{"compound": "RbAgCdTe₂", "space_group": "I4̄m2", "method": "ML-HSE06 hybrid DFT", "predicted minimum direct energy gap [eV]": 1.64}
{"compound": "HoAgSn", "space_group": "P63mc", "method": "ML-r2SCAN meta-GGA", "550 nm reflectance [%]": 56.7}
{"compound": "BaIrS₃", "space_group": "Pnma", "system": "neutral sulfur monovacancy (VS)", "method": "ML-r2SCAN meta-GGA", "vacancy-induced change in total magnetic moment [Bohr magnetons]": 0.003}
{"compound": "Zr₂PdGe", "space_group": "Cmcm", "method": "ML-r2SCAN meta-GGA", "interband part of Im ε(ω) at a photon energy of 5 eV": 9.8}